None of the values below was calculated or measured; each is a machine-learned estimate of what the named method would yield. Some random noise has been added.

If ML-predicted HSE is used for a defect pair of interstitial Ti and a Ge dopant on an Al site in 2H-AlN, the resulting pairing energy (neutral defects, positive if bound) is 0.2 eV.
Result for Si on La's site next to interstitial Hf in hexagonal La2O3 (P-3m1), ML-predicted HSE level, binding energy of the complex for neutral defects (isolated defects minus complex): 1.4 eV.
For the Bi-Na pair (Bi_O–Na_In) in IGZO (InGaZnO4) (P2/m, ordered alloy), the ML-predicted HSE binding energy E_b (neutral defects, > 0 is attractive) is 3.1 eV.
For a defect pair of an Al interstitial and a S interstitial in cubic Sc₂O₃ (Ia-3, #206), the binding energy Eb for neutral pair from neutral constituents (positive means attraction) expected from ML-predicted HSE is about 5.9 eV.
In ML-predicted HSE, the binding energy for neutral pair from neutral constituents (positive means attraction) associated with the (Si(O)–Ca(La)) defect complex in rhombohedral perovskite LaAlO3 is about 1.28 eV.
For the hafnium-hafnium pair (Hf_i–Hf_i) in anatase (titania), we find the ML-predicted HSE association energy (energy released on pairing) for neutral defects to be -0.4 eV.
Within ML-predicted HSE, the binding energy (positive if they attract) (between neutral defects) for the sulfur-phosphorus pair (SO–PO) in cassiterite (tin(IV) oxide) comes to 1.07 eV.
We report the ML-predicted HSE binding energy (positive if they attract) (between neutral defects) for P on O's site next to Se on O's site in wurtzite BeO (P63mc) as 1.7 eV.
What does ML-predicted HSE give for the binding energy of the complex (neutral defects, isolated defects minus complex) of the complex formed by the aluminum interstitial and the fluorine interstitial (Al_i–F_i) in monoclinic gallia? about 4.15 eV.
The entry for an interstitial vanadium atom paired with an interstitial C atom in wurtzite GaN records the ML-predicted HSE binding energy (positive if they attract) (between neutral defects) as about 3.23 eV.
